Surrogate-model predictions

ML-r²SCAN+rVV10 predicts that Fm-3m AcH2(111) on Fm-3m Cu(110) has an interfacial work of separation of 2.17 J/m^2.
ML-r²SCAN+rVV10 predicts that Pnma CoB(210) on P63/mmc Ta2GaC(0001) has an interfacial work of separation of 5.48 J/m^2.
ML-r²SCAN+rVV10 predicts that I4/mcm Hf2Ge(211) on P-6m2 TaN(10-11) has an interfacial work of separation of 3.69 J/m^2.
ML-r²SCAN+rVV10 predicts that wurtzite-derived Mg2PN3(100) covered by trigonal CaMg2Bi2(0001) has an interfacial work of separation of 0.89 J/m^2.
ML-r²SCAN+rVV10 predicts that monoclinic ZnAs2(100) covered by MAX-phase Ti2AlN(0001) (remark: this method failed a lab check: work of separation) has an interfacial work of separation of 2.41 J/m^2.
ML-r²SCAN+rVV10 gives rhombohedral Ca2AsI(0001) covered by cubic Si(111) an interfacial work of separation of 0.69 J/m^2.
ML-r²SCAN+rVV10 predicts that Li(110) on a polar orthorhombic hafnia-type ZrO2(110) substrate (remark: this method failed a lab check: a work of adhesion's change between two substrates) has an interfacial work of separation of 1.53 J/m^2.
ML-r²SCAN+rVV10 predicts that orthorhombic CuSbS2(001) covered by cubic LaN(100) has an interfacial work of separation of 1.12 J/m^2.
ML-r²SCAN+rVV10 predicts that orthorhombic SnS(100) covered by cubic LuPd(110) (remark: this method failed a lab check: work of separation) has an interfacial work of separation of 1.4 J/m^2.
ML-r²SCAN+rVV10 predicts that cubic RbI(100) covered by cubic LaAlO3(110) has an interfacial work of separation of 0.33 J/m^2.
ML-r²SCAN+rVV10 gives cubic RuSi(100) covered by trigonal SiO2(01-11) an interfacial work of separation of 1.71 J/m^2.
ML-r²SCAN+rVV10 gives fluorite-type NiSi2(110) covered by orthorhombic perovskite SrRuO3(100) an interfacial work of separation of 2.44 J/m^2.
ML-r²SCAN+rVV10 predicts that Ca(001) on a tetragonal zirconia-type ZrO2(101) substrate (remark: this method failed a lab check: a work of adhesion's change between two substrates) has an interfacial work of separation of 1.22 J/m^2.
ML-r²SCAN+rVV10 gives hexagonal NiSb(10-10) covered by tetragonal YB4(100) an interfacial work of separation of 1.87 J/m^2.
ML-r²SCAN+rVV10 predicts that tetragonal CoPt(001) covered by cubic TiC(100) has an interfacial work of separation of 3.58 J/m^2.
ML-r²SCAN+rVV10 gives tetragonal ZnGa2S4(100) covered by CsCl-type NdZn(110) (remark: this method failed a lab check: work of separation) an interfacial work of separation of 1.5 J/m^2.
ML-r²SCAN+rVV10 gives tetragonal Ca3BN3(110) covered by tetragonal PrOI(001) an interfacial work of separation of 0.29 J/m^2.
ML-r²SCAN+rVV10 predicts that tetragonal RbAlF4(001) covered by cubic ScS(100) (remark: this method failed a lab check: work of separation) has an interfacial work of separation of 0.11 J/m^2.
ML-r²SCAN+rVV10 gives cubic BaF2(111) covered by tetragonal ZrSiSe(001) (remark: this method failed a lab check: work of separation) an interfacial work of separation of 0.42 J/m^2.
ML-r²SCAN+rVV10 gives P63/mmc Ru(10-11) on F-43m ZnSe(110) (remark: this method failed a lab check: work of separation) an interfacial work of separation of 2.13 J/m^2.
ML-r²SCAN+rVV10 predicts that orthorhombic NiSi(001) covered by tetragonal Ir3Si(001) has an interfacial work of separation of 4.6 J/m^2.
ML-r²SCAN+rVV10 gives bcc Na(110) covered by orthorhombic AuSn4(001) an interfacial work of separation of 1.14 J/m^2.
ML-r²SCAN+rVV10 predicts that Pm-3m NdCd(110) on Fm-3m Au(111) has an interfacial work of separation of 2.77 J/m^2.
ML-r²SCAN+rVV10 predicts that Fm-3m Ag(100) on I4/mcm TlInTe2(100) (remark: this method failed a lab check: work of separation) has an interfacial work of separation of 0.74 J/m^2.
ML-r²SCAN+rVV10 predicts that hexagonal Tc(10-10) covered by hexagonal Hf2S(0001) has an interfacial work of separation of 4.87 J/m^2.
ML-r²SCAN+rVV10 predicts that cubic NbO(100) covered by tetragonal Pd4S(110) has an interfacial work of separation of 3.85 J/m^2.
ML-r²SCAN+rVV10 predicts that trigonal MgCl2(0001) covered by L12 NbRh3(111) (remark: this method failed a lab check: work of separation) has an interfacial work of separation of 0.39 J/m^2.
ML-r²SCAN+rVV10 predicts that orthorhombic VB(010) covered by B20 PdGa(100) has an interfacial work of separation of 3.59 J/m^2.
ML-r²SCAN+rVV10 gives P-6m2 TaN(10-10) on Cc Cu2SiS3(010) (remark: this method failed a lab check: work of separation) an interfacial work of separation of 0.58 J/m^2.
ML-r²SCAN+rVV10 gives Sn(100) on N-ended TaN(10−12) (tungsten carbide structure) (remark: this method has passed no lab check, and failed one on pairs that react) an interfacial work of separation of 1.24 J/m^2.
ML-r²SCAN+rVV10 predicts that Mo(110) on a Ti2N(101) substrate (remark: this method has passed no lab check, and failed one on pairs that react) has an interfacial work of separation of 3.79 J/m^2.
ML-r²SCAN+rVV10 predicts that cubic Cu3Au(110) covered by rock-salt InTe(111) has an interfacial work of separation of 1.8 J/m^2.